Values estimated by a neural network for materials that may not exist (not first-principles results):

amorphous In57Si32N11 oxide was studied in ML-DFT-r2SCAN (remark: a learned potential made the glass), where its ε<sub>s</sub> equals 11.1.

Within ML-r2SCAN+rVV10 with HSE06 band edges, Sc vacancy in ScSe2 (P21/c) (in the growth that favours it most) (remark: further charges may be stable) is found to have a formation energy ΔE<sub>f</sub> with the Fermi level at the center of the bandgap of 0.59 eV.

Within ML-r2SCAN+U, HoRhO3 (P21/m) (remark: 4f levels left out) is found to have a predicted E<sub>g</sub> of 1.51 eV.

Within ML-r2SCAN+D3, non-crystalline Ge<sub>30</sub>Sb<sub>5</sub>Se<sub>65</sub> (at.%) (remark: a learned potential made the glass) is found to have a predicted bandgap without tail states of 1.67 eV.

Within ML-r2SCAN with hybrid band edges, amorphous Si<sub>0.9</sub>B<sub>0.1</sub>O<sub>0.78</sub>N<sub>0.78</sub> in contact with single-layer WSe<sub>2</sub> (remark: a learned potential made the glass; this method failed a lab check) is found to have a CBO (barrier for electrons) of 1.84 eV.

Within ML-r2SCAN+rVV10, Bi(0001) on VN(001) (rock salt structure) (remark: this method failed a lab check) is found to have a reversible work per unit area to separate the interface into two free surfaces of 0.62 J m⁻².

Y2InTe4 (R-3c) was studied in ML-DFT-r2SCAN, where its shear elastic modulus equals 10.1 GPa.

non-crystalline Al<sub>0.79</sub>B<sub>0.13</sub>Si<sub>0.08</sub>O<sub>0.835</sub>N<sub>0.47</sub> was studied in ML-r2SCAN with HSE06's shift (remark: a learned potential made the glass; this method failed a lab check), where its predicted optical band gap E<sub>g</sub> from the Tauc plot equals 4.88 eV.

Within ML-DFT-r2SCAN, MgZnCd<sub>14</sub>Te<sub>8</sub>S<sub>8</sub> (No. 2) is found to have a predicted E<sub>g</sub> of 1.20 eV.

Within ML-DFT-r2SCAN, crystalline Mo<sub>3</sub>Ca on amorphous HfSiO<sub>4</sub>, with 2 O/nm² at the interface (remark: a learned potential made the glass; this method failed a lab check) is found to have an effective work function (EWF) of 3.79 eV.

NaScTiO4 (Pmc21) was studied in ML-r2SCAN+rVV10, where its predicted E<sub>g</sub> equals 2.93 eV.

Within ML-r2SCAN+rVV10, non-crystalline Si<sub>0.65</sub>Ca<sub>0.35</sub>O<sub>0.692</sub>N<sub>0.639</sub> (remark: a learned potential made the glass) is found to have a Young's modulus of 116 GPa.